These calculated values have been blurred a little, so none is exact

{"formula": "monoclinic HfO2", "sg": "P21/c", "case": "nearest-neighbour pair of N at an interstitial site and an interstitial N atom", "xc": "approximate HSE06", "ε(+2/0) referenced to the valence band edge [eV]": 2.04}
{"formula": "silicon", "case": "interstitial Si", "xc": "approximate HSE06", "transition level above valence band (0/-1) [eV]": 0.84}
{"formula": "α-quartz SiO2", "case": "vacancy left by a missing Si atom adjacent to the O vacancy", "xc": "approximate HSE06", "energy of the 0/-1 transition above the valence band top [eV]": 3.74}
{"formula": "4H-SiC", "case": "Ga on Si's site next to O on C's site", "xc": "approximate HSE06", "+1/0 thermodynamic level (from VBM) [eV]": 2.58}
{"formula": "wurtzite AlN", "case": "Ga at a site normally held by Al paired with substitutional S on the N site at nearest-neighbour distance", "xc": "approximate HSE06", "0/-1 ionization level above the VBM [eV]": 5.55}
{"formula": "diamond-cubic Ge", "sg": "Fd-3m", "case": "nitrogen replacing a germanium atom paired with a vacancy on the germanium site", "xc": "approximate HSE06", "-2/-3 level, VBM-referenced [eV]": 1.03}
{"formula": "HfZrO4", "sg": "Pc", "case": "N on the O sublattice as a nearest neighbour of C occupying one O site, an ordered alloy", "xc": "approximate HSE06", "remark": "the host may rearrange around C_O–N_O(+7); C_O–N_O(+7) may not be converged; C_O–N_O(+5) may not be converged; a level of C_O–N_O may be missing", "+7/+5 level, VBM-referenced [eV]": 0.85}
{"formula": "β-Ga2O3", "case": "nearest-neighbour configuration of one Sn atom in place of a host Ga atom and the Ti-on-Ga substitution", "xc": "approximate HSE06", "ε(+2/+1) above the valence band maximum [eV]": 3.05}
{"formula": "α-Al2O3", "case": "C on O's site next to interstitial H", "xc": "approximate HSE06", "transition level above valence band (+1/0) [eV]": 2.41}
{"formula": "monoclinic ZrO2", "sg": "P21/c", "case": "Nb on Zr's site", "xc": "approximate HSE06", "transition level above valence band (+1/0) [eV]": 3.35}
{"formula": "InGaZnO4", "sg": "P2/m", "case": "missing oxygen atom beside silicon on the gallium site, an ordered alloy", "xc": "approximate HSE06", "transition level above valence band (+3/+1) [eV]": 2.3}
{"formula": "hafnon, HfSiO4", "case": "single Si atom replacing Hf immediately neighbouring Si occupying one Hf site", "xc": "approximate HSE06", "thermodynamic +1/0 level above the valence band [eV]": 0.84}
{"formula": "β-Si3N4", "sg": "P63/m", "case": "V_Si-H_i pair", "xc": "approximate HSE06", "remark": "the host may rearrange around v_Si–H_i(0); the host may rearrange around v_Si–H_i(-1)", "transition level above valence band (0/-1) [eV]": 1.37}